orthorhombic SrCO3(100)/cubic PbSe(100) junction
functional: ML-r²SCAN+rVV10
shortest nearest-neighbour distance across the interface: 2.68 Å

MgCu2-type ScNi2(111)/rhombohedral As(0001) junction
functional: ML-r²SCAN+rVV10
shortest nearest-neighbour distance across the interface: 2.26 Å

hexagonal Ru(10-11)/tetragonal KN3(101) junction
functional: ML-r²SCAN+rVV10
shortest nearest-neighbour distance across the interface: 2.09 Å

F-43m ZnTe(110) on P4/nmm BaHfN2(001)
functional: ML-r²SCAN+rVV10
shortest nearest-neighbour distance across the interface: 3.36 Å

trigonal Si3N4(10-10)/cubic LaCd(100) junction
functional: ML-r²SCAN+rVV10
shortest nearest-neighbour distance across the interface: 2.35 Å

Fm-3m Au(111) on P63/mmc Ru(10-10)
functional: ML-r²SCAN+rVV10
shortest nearest-neighbour distance across the interface: 2.65 Å

I4/mcm Zr2Ni(110) on P42/mnm SnO2(110), fit 2
functional: ML-r²SCAN+rVV10
shortest nearest-neighbour distance across the interface: 2.04 Å

cubic Mo3Ga(100)/SiO2(001) [I-42d] junction
functional: ML-r²SCAN+rVV10
shortest nearest-neighbour distance across the interface: 2.00 Å

C49 ZrSi2(010)/cubic TaN(100) junction
functional: ML-r²SCAN+rVV10
shortest nearest-neighbour distance across the interface: 2.21 Å

cubic SrO(100)/cubic Si(110) junction, lattice match 2
functional: ML-r²SCAN+rVV10
shortest nearest-neighbour distance across the interface: 1.67 Å

orthorhombic CuSe2(101)/rhombohedral RbIO3(11-20) junction
functional: ML-r²SCAN+rVV10
shortest nearest-neighbour distance across the interface: 2.50 Å

cubic GeTe(110)/cubic CoGa(110) junction
functional: ML-r²SCAN+rVV10
shortest nearest-neighbour distance across the interface: 2.42 Å

rhombohedral KLaS2(0001)/cubic SiC2N4(111) junction
functional: ML-r²SCAN+rVV10
shortest nearest-neighbour distance across the interface: 2.25 Å

cubic NaCl(110)/orthorhombic Sc2S3(001) junction
functional: ML-r²SCAN+rVV10
shortest nearest-neighbour distance across the interface: 2.61 Å

tetragonal MnAl(001)/hexagonal Be(10-10) junction, lattice match 4
functional: ML-r²SCAN+rVV10
shortest nearest-neighbour distance across the interface: 2.24 Å

rhombohedral RbLaO2(0001)/rhombohedral AlF3(01-12) junction
functional: ML-r²SCAN+rVV10
shortest nearest-neighbour distance across the interface: 2.91 Å

hexagonal Nb4AlC3(0001)/tetragonal Sn(110) junction
functional: ML-r²SCAN+rVV10
shortest nearest-neighbour distance across the interface: 2.86 Å

α-V3S(100)/hexagonal MoP(10-10) junction
functional: ML-r²SCAN+rVV10
shortest nearest-neighbour distance across the interface: 2.27 Å

cubic Rb2Te(111)/hexagonal SrAg5(0001) junction
functional: ML-r²SCAN+rVV10
shortest nearest-neighbour distance across the interface: 3.01 Å

tetragonal CuAu(001)/monoclinic HfTe3(001) junction
functional: ML-r²SCAN+rVV10
shortest nearest-neighbour distance across the interface: 2.58 Å

cubic LaH2(111)/antiferroelectric PbZrO3(001) junction
functional: ML-r²SCAN+rVV10
shortest nearest-neighbour distance across the interface: 2.12 Å

Pm-3m PrMg(111) on Cmc21 Zn2PN3(100)
functional: ML-r²SCAN+rVV10
shortest nearest-neighbour distance across the interface: 2.22 Å

face-centered cubic Au(100)/rhombohedral BaTiO3(11-20) junction
functional: ML-r²SCAN+rVV10
shortest nearest-neighbour distance across the interface: 2.28 Å

cubic K2SnCl6(110)/hexagonal Pm(0001) junction
functional: ML-r²SCAN+rVV10
shortest nearest-neighbour distance across the interface: 2.70 Å